About these data: all values are estimated by a machine-learned model of the named method and are neither calculated nor measured. Some random noise has been added.

[ML-estimated hybrid DFT (HSE06)] The incremental interstitial binding energy for Si-I containing the tantalum interstitial attached to the vacancy-dopant cluster B4V (remark: all defects neutral) is 4.51 eV.
For the work of adhesion (energy per area to part the interface into relaxed surfaces, leaving the impurity where the energy is lower) of the NiAl(110)/Li2O(110) stack with 5.7e14 silicon atoms per square centimetre between the layers (remark: not checked against measurements), ML-estimated DFT (r2SCAN) yields 1.3 J/m^2.
Evaluating the pairing energy for neutral defects (> 0 is attractive) for a defect pair of a substitutional zinc dopant and a substitutional nickel dopant in Ge with ML-estimated hybrid DFT (HSE06) gives 0.18 eV.
The predicted Eb for neutral pair from neutral constituents (positive means attraction) for the Ca–Mn complex (Ca_Si–Mnᵢ) in disilicon dinitride oxide (#36), using ML-estimated hybrid DFT (HSE06), is 6.6 eV.
ML-estimated hybrid DFT (HSE06) pair binding energy for neutral defects (> 0 is attractive) for the cobalt-scandium pair (Coᵢ–Scᵢ) in AlN (aluminum nitride): 1.3 eV.
ML-estimated hybrid DFT (HSE06) predicts the pair stabilization energy (energy saved by combining two neutral defects into a neutral complex) for a defect pair in MoSe2 monolayer with an extra vanadium atom on the monolayer next to boron occupying one Mo site to be 4.6 eV.
In the ML-estimated DFT (r2SCAN) description of a single selenium atom replacing Si at the TiOs/Si(111) interface (remark: an idealized interface), the interface segregation energy (lowest-energy interface site minus semiconductor bulk site) is -2.2 eV.
The segregation energy (final minus initial energy as the dopant leaves the semiconductor interior for the best interface site) for bismuth on a host lattice site located at the Si(110)/Nb3Ga2 boundary (remark: an idealized interface), according to ML-estimated DFT (r2SCAN), is about -1.2 eV.
At the ML-estimated DFT (r2SCAN) level, the segregation energy (negative when the best interface site is more stable than a site inside the semiconductor) for a single selenium atom replacing Si at the interface of Si(110) with an overlayer of Nb3Ga2 (remark: an idealized interface) is about -2.04 eV.
According to ML-estimated r²SCAN+rVV10, the relaxed separation work (lower of the values for leaving the impurity on the film or on the substrate) for a layer of Mo(110) on a substrate of SrO-ended SrTiO3(001) with 1/3 ML of manganese sandwiched between them (remark: this method failed a lab check: a work of adhesion's change between two substrates) equals 2.15 J/m^2.
For a titanium–bismuth defect pair (Ti_i–Bi_P) in ZB InP, ML-estimated hybrid DFT (HSE06) gives the pair binding energy (energy released on pairing) for neutral defects as about 0.5 eV.
Note on a lanthanum-on-gallium substitution complexed with interstitial nitrogen in gallium(III) antimonide: pair binding energy for neutral defects (energy cost of separating the pair) with ML-estimated hybrid DFT (HSE06) is about 2.08 eV.
